## LaNb₂O₄ (Pbcm), migration of the La vacancy, ion charge: 2, path: the easiest
ML-r2SCAN on a learned potential's paths results
migration energy: 1.98 eV

## CuH₄O₆P₂ (P2₁/c), migration of the P vacancy, ion charge: 2, path: the easiest
ML-r2SCAN on a learned potential's paths results
migration energy: 1.68 eV

## SnZr (F4̄3m), migration of the Sn vacancy, ion charge: 3, path: the easiest
ML-r2SCAN+rVV10 on a learned potential's paths results
migration energy: 0.59 eV

## C40 niobium digermanide, migration of the Ge vacancy, path: the easiest
ML-HSE06 on a learned potential's paths results
migration energy: 0.35 eV

## Cu₅MnSi₄ (P4/mmm), Cuᵢ migration, path: the easiest
ML-r2SCAN on a learned potential's paths results
migration energy: 0.23 eV

## Ti3Ru12Al (P4/mmm), Ru migration by the interstitial mechanism, path: the easiest
ML-r2SCAN on a learned potential's paths results
migration energy: 0.47 eV

## C₁₃H₉N₂O₃ReS (P1̄), Nᵢ migration, ion charge: 1, path: the easiest
ML-r2SCAN on a learned potential's paths results
migration energy: 0.77 eV

## MnTe (Fm-3m), Mn migration by the vacancy mechanism, charge: 2, path: the easiest
ML-HSE06 on a learned potential's paths results
migration energy: 0.80 eV

## CaZn8Fe3(PO4)8 (P-1), Zn migration by the vacancy mechanism, charge: 2, path: the easiest
ML-r2SCAN on a learned potential's paths results
migration energy: 1.23 eV

## MgNaO₆ScW (R3̄m), migration of the O vacancy, ion charge: -2, path: the easiest
ML-HSE06 on a learned potential's paths results
migration energy: 0.91 eV

## Ag₇HoIn₇Te₁₆ (P3m1), migration of the Ag vacancy, ion charge: 1, path: the easiest
ML-r2SCAN+rVV10 on a learned potential's paths results
migration energy: 0.66 eV

## AsGa₂Sb (R3m), migration of the As vacancy, ion charge: -3, path: the easiest
ML-r2SCAN+rVV10 on a learned potential's paths results
migration energy: 1.86 eV

## wolframite-type gallium niobate, migration of the O vacancy, ion charge: -2, path: the easiest
ML-r2SCAN on a learned potential's paths results
migration energy: 1.19 eV

## P₄Sn₂TeZn₃ (Cmc2₁), migration of the Zn vacancy, ion charge: 2, path: the easiest
ML-r2SCAN+rVV10 on a learned potential's paths results
migration energy: 1.33 eV

## Se₁₄V₅W₃ (R3), migration of the W vacancy, path: the easiest
ML-r2SCAN on a learned potential's paths results
migration energy: 2.57 eV

## La₂O₈PbZn₅ (C2/c), migration of the La vacancy, ion charge: 3, path: the easiest
ML-r2SCAN on a learned potential's paths results
migration energy: 2.57 eV

## Cd₃Hg₂S₅ (Amm2), migration of the S vacancy, ion charge: -2, path: the easiest
ML-r2SCAN on a learned potential's paths results
migration energy: 0.81 eV

## Ge₂O₄Ti (I4/mmm), migration of the Ge vacancy, ion charge: 2, path: the easiest
ML-HSE06 on a learned potential's paths results
migration energy: 0.89 eV

## PtSi₂ (Pnnm), Siᵢ migration, path: the easiest
ML-r2SCAN on a learned potential's paths results
migration energy: 0.45 eV

## AcO₃PtRb (C2/m), migration of the Ac vacancy, ion charge: 2, path: the easiest
ML-HSE06 on a learned potential's paths results
migration energy: 2.18 eV

## Cu₁₀MgO₂₆P₆ (P1̄), migration of the P vacancy, ion charge: 1, path: the easiest
ML-HSE06 on a learned potential's paths results
migration energy: 2.22 eV

## RaSn2O6 (P-31m), Ra migration by the vacancy mechanism, charge: 2, path: the easiest
ML-HSE06 on a learned potential's paths results
migration energy: 1.97 eV

## S₄ScTl₅ (C2/m), migration of the Tl vacancy, ion charge: 2, path: the easiest
ML-HSE06 on a learned potential's paths results
migration energy: 0.44 eV

## Fe₂GaO (Cmcm), Oᵢ migration, path: the easiest
ML-r2SCAN on a learned potential's paths results
migration energy: 0.93 eV